Machine-learning estimates, not calculations

- sapphire (Al2O3), Ga on Al's site next to N on O's site: ML-predicted HSE06 (remark: shallow levels aren't counted) energy of the 0/-1 transition below the conduction band bottom 5.27 eV
- 4H-SiC, F occupying one C site paired with one B atom in place of a host Si atom at nearest-neighbour distance: estimated HSE06 binding energy associated with B_Si(-1) + F_C(+2) → B_Si–F_C(+1) 2.53 eV
- polar orthorhombic HfO2 in Pca21, nearest-neighbour configuration of the C-on-O substitution and Te substituting for O: ML-HSE06 (remark: shallow levels aren't counted) transition level for 0/-2 relative to the VBM 3.78 eV
- α-quartz SiO2, nearest-neighbor pair of an extra, interstitial Li atom and a F_O substitution: surrogate HSE06 binding energy associated with F_O(+1) + Li_i(+1) → F_O–Li_i(+2) -1.11 eV
- 2H-MoS2 in P63/mmc, V_Mo-K_i complex: ML-estimated HSE06 binding energy (positive if they attract) (between neutral defects) 2.2 eV
- tetragonal SrTiO3 in I4/mcm, nearest-neighbour configuration of a single Si atom replacing O and a vacancy on the Ti sublattice: estimated HSE06 binding energy when E_F lies at mid-gap 4.11 eV
- diamond cubic Si, nearest-neighbor pair of a Li atom at an interstitial site and an extra, interstitial Cu atom: ML-HSE06 (remark: shallow levels aren't counted) energy of the +1/0 transition above the valence band top 0.93 eV
- rhombohedral LaAlO3, Sr replacing a La atom next to W replacing a La atom: surrogate HSE06 binding energy (positive if they attract) (Sr_La(-1) + W_La(0) → Sr_La–W_La(-1)) 0.07 eV
- wurtzite GaN, Fe on Ga's site next to interstitial C: estimated HSE06 (remark: shallow levels aren't counted) thermodynamic charge transition level (+2/+1) from the valence band 0.67 eV
- CaF2 in Fm-3m, Ga_Ca-Sn_Ca pair: ML-predicted HSE06 binding energy (positive if they attract) (between neutral defects) 0.65 eV
- monoclinic ZrO2 in P21/c, vacancy left by a missing Zr atom and P at a site normally held by O on neighbouring sites: estimated HSE06 (remark: shallow levels aren't counted) transition level below conduction band (-1/-3) 1.6 eV
- 2H-AlN, Sb_Al-Li_i pair: ML-HSE06 charge-neutral pair binding energy 1.41 eV
- Ga2O3 in C2/m, Ag_i^+2, β-phase: ML-r2SCAN diffusion barrier 0.29 eV
- anatase TiO2 in I41/amd, Be on Ti's site next to interstitial vanadium (V, which isn't a vacancy): ML-estimated HSE06 hybrid DFT (remark: shallow levels aren't counted) E_CBM - E(0/+) 0.59 eV
- zinc-blende InP in F-43m, nearest-neighbour configuration of Si occupying one In site and F occupying one P site: surrogate HSE06 (remark: shallow levels aren't counted) energy of the +3/+1 transition below the conduction band bottom 0.79 eV
- GaAs, defect pair of an interstitial vanadium atom and a tin atom occupying a gallium lattice site: surrogate HSE pair binding energy for (Sn_Ga–vanadiumᵢ)• formed from Sn_Ga• + vanadiumᵢ× (positive = bound) 0.08 eV
- indium gallium zinc oxide in P2/m, complex formed by vanadium in an interstitial position and a tin substitutional on gallium, ordered alloy structure: ML-predicted HSE06 (remark: shallow levels aren't counted) transition level above valence band (+3/+2) 2.06 eV
- HfZrO4 in Pc, first-neighbour pair formed by the Sc-on-Hf substitution and the Mn-on-Zr substitution, an ordered alloy: ML-predicted HSE06 binding energy (positive if they attract) (Mn_Zr(0) + Sc_Hf(-1) → Mn_Zr–Sc_Hf(-1)) 0.08 eV